# A fitted model's guesses for materials that may not exist

crystal, space group, case, method, remark, result
monoclinic Cs₂Sr₂SCl₂O₅(111), No. 5, -, ML-DFT (r2SCAN), -, surface formation energy 0.30 J m⁻²
F-43m ZrCoBi(110) on F-43m SiC(110), -, -, ML-r²SCAN+rVV10 with HSE06 band edges, -, hole barrier from ZrCoBi into SiC 0.85 eV
bilayer NaSnPO3F(OH), -, -, ML-r²SCAN+rVV10, this method failed a lab check, interlayer separation energy 0.565 J m⁻²
triclinic Li₂MgVSi₅O₁₃, No. 2, substitutional Al impurity at the Si site, ML-hybrid DFT (HSE06), further charges may be stable, trap level Et − Ev (0/-1) 0.83 eV
orthorhombic SrSi₆N₈(110) deposited on orthorhombic BaSiO₃(001), -, -, ML-r²SCAN+rVV10 with HSE06 band edges, -, hole barrier from SrSi₆N₈ into BaSiO₃ 2.25 eV
monolayer WSSe (S side down) contacted by Ru(11-20), -, -, ML-r²SCAN+rVV10 with HSE06 band edges, this method failed a lab check, electron Schottky barrier 0.80 eV
Pd(111) on Ti-terminated Ti₂GaC(0001) (211 MAX type), -, -, ML-r²SCAN+rVV10, this method failed a lab check, work of separation (WoS) 5.65 J m⁻²
cubic BaSr₂Sn₃O₉, No. 221, -, ML-PBE0, -, estimated energy band gap 3.73 eV
Pnma PdSi(101) on P2/c MgWO4(010), -, -, ML-r²SCAN+rVV10 with HSE06 band edges, this method failed a lab check, electron Schottky barrier 0.74 eV
Pd3ZrSb5, P63/mcm, -, ML-r²SCAN+rVV10, -, shear modulus G 28.6 GPa
orthorhombic LaNdO₃(001), No. 62, -, ML-r²SCAN+rVV10, 4f levels left out, E_vac − E_VBM 5.19 eV
tetragonal WSi₂(110)/cubic GaP(110), -, -, ML-r²SCAN+rVV10 with HSE06 band edges, this method failed a lab check, electron Schottky barrier 1.23 eV
rhombohedral Ti₂Ta₃C₄O, No. 166, "neutral C-site vacancy, C-rich regime", ML-DFT (r2SCAN), -, energy of formation 0.52 eV
amorphous Bi37Sn37In26 oxide, -, -, ML-DFT (r2SCAN), a learned potential made the glass, static k value 19.4
orthorhombic Ba₂As₂S₅, No. 29, temperature: 300, ML-DFT (r2SCAN), -, "average LTC at room temperature excluding isotope scattering, from r2SCAN Boltzmann transport calculations 0.75 W m-1 K-1"
monoclinic MnNi₂Pt₆, No. 12, "Mn vacancy hopping, path: the easiest", ML-r²SCAN on a learned potential's paths, -, migration energy 1.47 eV
orthorhombic Al₄As₃P₃H₂, No. 40, "substitutional F impurity at the P site, growth conditions most conducive to defect formation", ML-r²SCAN with HSE06 band edges, further charges may be stable, defect formation energy E^f for a mid-gap Fermi level 2.30 eV
trigonal YTaVCu₈Sn₄, No. 156, -, ML-DFT (r2SCAN), -, ħω_p 2.27 eV
tetragonal MgHf₂, No. 139, -, ML-hybrid DFT (HSE06), -, estimated energy band gap 0.00 eV
triclinic K₃Al₂Te₄(100), No. 2, -, ML-DFT (r2SCAN), -, E_vac − E_VBM 3.76 eV
hexagonal ruthenium (Ru), No. 194, niobium dissolved at low concentration, ML-DFT (r2SCAN), -, enthalpy of solution from the pure element -0.55 eV
triclinic CaEuP₂O₇, No. 2, -, ML-r²SCAN+rVV10, -, formation energy -3.04 eV/atom
glassy hafnium tungsten yttrium aluminum oxide (Hf₀.₄₅W₀.₃Y₀.₁₉Al₀.₀₆O₂.₁₇₅), -, -, ML-DFT (r2SCAN), a learned potential made the glass, static k value 15.1
C5H12Br3Cu2N, P212121, -, "ML-r²SCAN, quasi-harmonic to first order", -, mean linear thermal expansion coefficient at room temperature from r2SCAN 26.0 10⁻⁶/K
Sn9Pb2O15, P-1, -, ML-hybrid DFT (HSE06), -, high-frequency dielectric constant ε∞ 5.03
Ag2HgGeS4, Pc, F on S's site, ML-r²SCAN with HSE06 band edges, further charges may be stable, trap level Et − Ev (+1/0) 1.51 eV
Au(001) on Y₂SiO₅(001) (X2 oxyorthosilicate type), -, -, ML-r²SCAN+rVV10 with HSE06 band edges, -, electron Schottky barrier 4.09 eV
orthorhombic CsGeTe₂Se₄, No. 46, -, ML-HSEsol, -, formation energy -0.41 eV/atom
GaN channel with an a-Ge₀.₇Er₀.₃Se₁.₈₅ dielectric, -, -, ML-r²SCAN with hybrid band edges, a learned potential made the glass; this method failed a lab check; 4f levels left out, electron barrier from GaN into Ge₀.₇Er₀.₃Se₁.₈₅ 0.90 eV
AgCo2F6, P-1, -, ML-r²SCAN+U, -, conduction-band effective mass 3.9 mₑ
tetragonal AlInAs₂(100) [zincblende (110)] deposited on orthorhombic RuP₂(101), -, -, ML-r²SCAN+rVV10 with HSE06 band edges, -, hole barrier from AlInAs₂ into RuP₂ -0.21 eV
monoclinic La₁₂AgCd₃, No. 6, -, ML-DFT (r2SCAN), -, ħω_p 1.83 eV